Machine-learning estimates, not calculations

I4/mmm Ba2SnO4(001) on R-3m Ba2NF(0001) by ML-estimated r2SCAN+rVV10 -> ideal work of separation 0.4 J/m2